intermetallic ScZrAl (001) [#107] was studied in ML-DFT-r2SCAN, where its work function equals 3.60 eV.

a-B0.71Ca0.29O1.355 was studied in ML-r2SCAN+rVV10 (remark: a learned potential made the glass), where its Young's modulus equals 59 GPa.

C24H23BrO3 [#1] (T = 300 K) was studied in ML-DFT-r2SCAN, where its κ_lat without phonon-isotope scattering equals 1.22 W/m·K.

Within ML-DFT-r2SCAN, ErAlGeO5 (010) [#55] (from the bulk band edges) (remark: 4f levels left out) is found to have an ionization energy of 8.28 eV.